Properties predicted by machine learning for real and hypothetical materials (not calculations).

ML-HSE06 hybrid DFT run on amorphous Ga–Ge–Si (27 at.% Ga, 70 at.% Ge and 3 at.% Si) (remark: a learned potential made the glass) finished: estimated energy gap excluding band tails = 1.71 eV
ML-r2SCAN+D3 run on amorphous Si–Se–S (33 at.% Si, 36 at.% Se and 31 at.% S) (remark: a learned potential made the glass) finished: estimated energy gap excluding band tails = 2.60 eV
ML-r2SCAN meta-GGA run on amorphous Si-Mg-Ti-O-N (cation ratio Si:Mg:Ti = 59:34:7, N/(N+O) = 0.31) (remark: a learned potential made the glass) finished: estimated E_g (with band tails) = 2.37 eV
ML-r2SCAN meta-GGA run on amorphous Si0.55Sc0.24Sr0.21Ox (remark: a learned potential made the glass) finished: estimated E_g (with band tails) = 4.43 eV
ML-r2SCAN meta-GGA run on amorphous SiYOx (Si:Y = 88:12) (remark: a learned potential made the glass) finished: estimated E_g (with band tails) = 4.96 eV
ML-r2SCAN meta-GGA run on amorphous Si73Sr21Ti6 oxynitride with 14% N (remark: a learned potential made the glass) finished: estimated E_g (with band tails) = 2.73 eV
ML-r2SCAN meta-GGA run on amorphous Si-Sc-Mg-O-N (cation ratio Si:Sc:Mg = 77:19:4, N/(N+O) = 0.12) (remark: a learned potential made the glass) finished: estimated E_g (with band tails) = 3.62 eV
ML-r2SCAN meta-GGA run on amorphous Ge0.49Al0.31Y0.2Ox (remark: a learned potential made the glass) finished: estimated E_g (with band tails) = 3.86 eV
ML-HSE06 hybrid DFT run on amorphous Ge–Si–Sb–Se (24 at.% Ge, 7 at.% Si, 22 at.% Sb and 47 at.% Se) (remark: a learned potential made the glass) finished: estimated energy gap excluding band tails = 1.70 eV
ML-r2SCAN meta-GGA run on amorphous La0.54Si0.37Ta0.09Ox (remark: a learned potential made the glass) finished: estimated E_g (with band tails) = 4.37 eV
ML-r2SCAN meta-GGA run on amorphous La-Si-O-N (cation ratio La:Si = 57:43, N/(N+O) = 0.33) (remark: a learned potential made the glass) finished: estimated E_g (with band tails) = 3.05 eV
ML-r2SCAN meta-GGA run on amorphous Si65Al29Y6 oxynitride with 38% N (remark: a learned potential made the glass) finished: estimated E_g (with band tails) = 3.52 eV
ML-r2SCAN meta-GGA run on amorphous Sc0.62Si0.33Y0.05Ox (remark: a learned potential made the glass) finished: estimated E_g (with band tails) = 4.28 eV
ML-HSE06 hybrid DFT run on amorphous Si0.48Al0.28Mg0.24Ox (remark: a learned potential made the glass) finished: estimated E_g (with band tails) = 5.47 eV
ML-HSE06 hybrid DFT run on amorphous Ga–Ge–Te (8 at.% Ga, 30 at.% Ge and 62 at.% Te) (remark: a learned potential made the glass) finished: estimated energy gap excluding band tails = 1.26 eV
ML-HSE06 hybrid DFT run on amorphous Si0.47Al0.43Ti0.1Ox (remark: a learned potential made the glass) finished: estimated E_g (with band tails) = 4.49 eV
ML-r2SCAN meta-GGA run on amorphous La0.64Si0.19Al0.17Ox (remark: a learned potential made the glass) finished: estimated E_g (with band tails) = 4.22 eV
ML-r2SCAN meta-GGA run on amorphous Si0.45Y0.43Ta0.12Ox (remark: a learned potential made the glass) finished: estimated E_g (with band tails) = 4.26 eV
ML-r2SCAN meta-GGA run on amorphous Si39Al28Mg26Ti7 oxide (remark: a learned potential made the glass) finished: estimated E_g (with band tails) = 3.37 eV
ML-HSE06 hybrid DFT run on amorphous Ge17Te44Se39 (remark: a learned potential made the glass) finished: estimated energy gap excluding band tails = 1.65 eV
ML-HSE06 hybrid DFT run on amorphous Ta0.66La0.34Ox (remark: a learned potential made the glass) finished: estimated E_g (with band tails) = 4.88 eV
ML-r2SCAN meta-GGA run on amorphous Si0.7Sc0.3Ox (remark: a learned potential made the glass) finished: estimated E_g (with band tails) = 4.33 eV
ML-r2SCAN meta-GGA run on amorphous Sb40Zn38Sc22 oxide (remark: a learned potential made the glass) finished: estimated E_g (with band tails) = 2.83 eV
ML-HSE06 hybrid DFT run on amorphous Si-Al-Y-O-N (cation ratio Si:Al:Y = 44:42:14, N/(N+O) = 0.06) (remark: a learned potential made the glass) finished: estimated E_g (with band tails) = 5.03 eV
ML-r2SCAN meta-GGA run on amorphous TaSiOx (Ta:Si = 88:12) (remark: a learned potential made the glass) finished: estimated E_g (with band tails) = 3.65 eV
ML-r2SCAN+D3 run on amorphous As13Sb17Te57Se13 (remark: a learned potential made the glass) finished: estimated energy gap excluding band tails = 0.98 eV
ML-HSE06 hybrid DFT run on amorphous La42Ta40Y18 oxynitride with 15% N (remark: a learned potential made the glass) finished: estimated E_g (with band tails) = 4.16 eV
ML-HSE06 hybrid DFT run on amorphous Ga–As–Sb–S (5 at.% Ga, 66 at.% As, 5 at.% Sb and 24 at.% S) (remark: a learned potential made the glass) finished: estimated energy gap excluding band tails = 1.75 eV
ML-r2SCAN meta-GGA run on amorphous Si0.52La0.48Ox (remark: a learned potential made the glass) finished: estimated E_g (with band tails) = 4.55 eV
ML-HSE06 hybrid DFT run on amorphous S65Mg20Sc15 oxynitride with 9% N (remark: a learned potential made the glass) finished: estimated E_g (with band tails) = 4.85 eV
ML-r2SCAN+D3 run on amorphous Ga–Ge–Se (7 at.% Ga, 48 at.% Ge and 45 at.% Se) (remark: a learned potential made the glass) finished: estimated energy gap excluding band tails = 1.41 eV
ML-HSE06 hybrid DFT run on amorphous Si–As–Se (4 at.% Si, 14 at.% As and 82 at.% Se) (remark: a learned potential made the glass) finished: estimated energy gap excluding band tails = 2.23 eV